Estimates for ideal, clean interfaces

ML-predicted r2SCAN+rVV10 gives Pm-3m BaSnO3(100) on Fd-3m C(111) a work of interfacial separation of 3.15 J/m^2.

ML-predicted r2SCAN+rVV10 gives Nb3Sn(110) grown on Mg(10-10) a work of interfacial separation of 2.56 J/m^2.

ML-predicted r2SCAN+rVV10 predicts that PtAl(100) grown on CrGeTe3(0001) (remark: this method failed a lab check: work of separation) has a work of interfacial separation of 0.74 J/m^2.

ML-predicted r2SCAN+rVV10 gives Ti5Si4(001) grown on RbH(100) (remark: this method failed a lab check: work of separation) a work of interfacial separation of 1.08 J/m^2.

ML-predicted r2SCAN+rVV10 gives P-6m2 ZrTe(11-20) on P63/mmc Na3P(0001) (remark: this method failed a lab check: work of separation) a work of interfacial separation of 0.88 J/m^2.

ML-predicted r2SCAN+rVV10 gives Ag(001)/PbO(001) (remark: this method failed a lab check: a work of adhesion's change between two substrates) a work of separation (WoS) of 0.7 J/m^2.

ML-predicted r2SCAN+rVV10 gives Li(110) grown on Pt(111) a work of interfacial separation of 3.49 J/m^2.

ML-predicted r2SCAN+rVV10 gives SbI3(0001) grown on hexagonal BN(0001) a work of interfacial separation of 0.26 J/m^2.

ML-predicted r2SCAN+rVV10 predicts that Li2O(111) grown on MgCl2(0001) has a work of interfacial separation of 0.23 J/m^2.

ML-predicted r2SCAN+rVV10 gives P63/mmc InGaO3(0001) on Pm-3m SrZrO3(110) a work of interfacial separation of 2 J/m^2.

ML-predicted r2SCAN+rVV10 gives Pbcn Mo2C(101) on P-62m TaN(10-11) a work of interfacial separation of 3.77 J/m^2.

ML-predicted r2SCAN+rVV10 predicts that HfB12(100) grown on ZnP2(001) (remark: this method failed a lab check: work of separation) has a work of interfacial separation of 2.54 J/m^2.

ML-predicted r2SCAN+rVV10 predicts that TmIn3(111) grown on Zr2N2S(0001) (remark: this method failed a lab check: work of separation) has a work of interfacial separation of 1.45 J/m^2.

ML-predicted r2SCAN+rVV10 gives P63/mcm Zr5Ge3(10-10) on Cmc21 ZrGeTe4(010) (remark: this method failed a lab check: work of separation) a work of interfacial separation of 1.76 J/m^2.

ML-predicted r2SCAN+rVV10 gives Pt3Si(10-1) grown on Pd2B(101) a work of interfacial separation of 2.79 J/m^2.

ML-predicted r2SCAN+rVV10 gives IrSi(010) grown on Ti3AlC2(0001) a work of interfacial separation of 5.18 J/m^2.